Machine-learning estimates, not calculations

## 2H-AlN, Si-Sc pair (Si_N–Sc_Al)
surrogate hybrid DFT (HSE06) results
complex binding energy (Sc_Al^{0} + Si_N^{+} ⇌ (Sc_Al-Si_N)^{+}, positive if bound): 0.22 eV

## zinc-blende GaSb, vacancy-mediated P diffusion on the Ga sublattice, q = -1
ML-predicted hybrid DFT (HSE06) results
migration barrier: 2.04 eV

## alpha-Al2O3 (R-3c), Ta-N pair (Ta_Al–N_O)
ML-estimated hybrid DFT (HSE06) results
remark: shallow levels aren't counted
acceptor level (−/0) above E_v: 6.66 eV

## ordered ferroelectric Hf0.5Zr0.5O2, P hopping between interstitial positions, q = +1
ML-estimated DFT (r2SCAN) results
migration barrier: 1.1 eV

## beta-Ga2O3, Ni-W pair (Ni_i–W_Ga)
estimated hybrid DFT (HSE06) results
remark: shallow levels aren't counted
triple donor level (2+/3+) above E_v: 1.97 eV

## diamond-cubic Si, vacancy-mediated Sc diffusion on the Si sublattice, q = 0
ML-hybrid DFT (HSE06) results
migration barrier: 2.34 eV

## zinc-blende ZnSe (F-43m), Ga-C pair (Ga_Zn–C_Zn)
ML-estimated hybrid DFT (HSE06) results
complex binding energy (C_Zn^{2+} + Ga_Zn^{+} ⇌ (C_Zn-Ga_Zn)^{3+}, positive if bound): -0.4 eV

## tetragonal SrTiO3 (I4/mcm), Li-vacancy pair (Li_i–v_Sr)
ML-estimated hybrid DFT (HSE06) results
complex binding energy (Fermi energy at the conduction band edge, positive if bound): 0.81 eV

## HfO2 (Pca21), Si on O's site next to Ta on Hf's site
estimated hybrid DFT (HSE06) results
complex binding energy (Si_O^{0} + Ta_Hf^{+} ⇌ (Si_O-Ta_Hf)^{+}, positive if bound): 0.81 eV

## monoclinic ZrO2 (P21/c), Li-F pair (Li_Zr–F_O)
ML-hybrid DFT (HSE06) results
complex binding energy (F_O^{+} + Li_Zr^{3-} ⇌ (F_O-Li_Zr)^{2-}, positive if bound): 1.25 eV

## anatase TiO2 (I41/amd), N-In pair (N_O–In_Ti)
ML-estimated hybrid DFT (HSE06) results
complex binding energy (In_Ti^{-} + N_O^{-} ⇌ (In_Ti-N_O)^{2-}, positive if bound): -0.11 eV

## fcc Ni, vacancy-mediated Be diffusion on the Ni sublattice
surrogate DFT (r2SCAN) results
migration barrier: 1.08 eV